Every entry in this file is a machine-learned estimate of what the listed functional would return, not a calculated or measured result. Some random noise has been added.

Property: work of separation after relaxation; system: the Ag(111)/Ta-ended tungsten carbide-type TaN(10-11) interface with 1.8e14 atoms/cm² of F (remark: not checked against measurements); ML-estimated r2SCAN value: 1.79 J/m².
Note that the ML-estimated r2SCAN film-substrate work of separation (including relaxation, with the impurity remaining on the surface where it is more stable) for the K(110)/Si-ended La2SiO5(010) (X1 oxyorthosilicate structure) stack with 2.4e14 N atoms per square centimetre between the layers (remark: not checked against measurements) is about 1.1 J/m2.
For Au(001) in contact with SnO2(100) (rutile structure) across an interface containing S impurities at 9.9e14 cm⁻² (remark: this method failed a lab check: a work of adhesion's change between two substrates), the separation energy per unit area (after relaxation, impurity kept on the side that minimizes the energy) expected from ML-estimated r2SCAN+rVV10 is 0.4 J/m2.
System: Al(001)/molybdenum disilicide-type MoSi2(001) with 1.00 ML of Cl between film and substrate (remark: this method has passed no lab check, and failed one on pairs that react); functional: ML-estimated r2SCAN+rVV10; film-substrate work of separation (including relaxation, with the impurity remaining on the surface where it is more stable): 1.4 J/m².
Turning to lithium niobate-type LiTaO3(10-10) covered first with an amount of C equivalent to 0.55 ML and then with V(110) (remark: not checked against measurements), the ML-estimated r2SCAN work of separation (relaxed, with the impurity staying on whichever surface gives the lower energy) amounts to 1.2 J/m2.
With exchange and correlation described by ML-estimated r2SCAN, the relaxed separation energy per unit area for the V(110)/La2SiO5(-101) (X1 oxyorthosilicate structure) interface with a sheet density of 4.1e14 Cr atoms per cm² (remark: not checked against measurements) is about 1.0 J/m2.
